Surrogate-model predictions

compound & method & remark & interfacial work of separation [J m⁻²] \\
\hline
monoclinic LaVO$_{4}$(010) on an orthorhombic BaAu$_{2}$P$_{4}$(001) substrate & ML-r2SCAN+rVV10 & - & 0.47 \\
cubic Ag(110) on a trigonal GeO$_{2}$(10$\bar{1}$1) substrate & ML-r2SCAN+rVV10 & this method failed a lab check: work of separation & 1.52 \\
P4/mmm FeNi(001) on P42/mnm IrO2(100) & ML-r2SCAN+rVV10 & - & 4.47 \\
cubic LaZn(110) on a hexagonal Pt$_{2}$Ge(10$\bar{1}$0) substrate & ML-r2SCAN+rVV10 & - & 3.4 \\
Ti(0001) on top of MoB$_{2}$(01$\bar{1}$2) & ML-r2SCAN+rVV10 & this method has passed no lab check, and failed one on pairs that react & 5.95 \\
hexagonal AlB$_{2}$(0001) on a TiSi$_{2}$(010) [Cmcm] substrate & ML-r2SCAN+rVV10 & - & 3.53 \\
Pb(001) on top of B-terminated YB$_{2}$(0001) & ML-r2SCAN+rVV10 & this method has passed no lab check, and failed one on pairs that react & 2.2 \\
hexagonal PdTe(10$\bar{1}$0) on a monoclinic Ti$_{8}$Se$_{3}$(20$\bar{1}$) substrate & ML-r2SCAN+rVV10 & - & 3.1 \\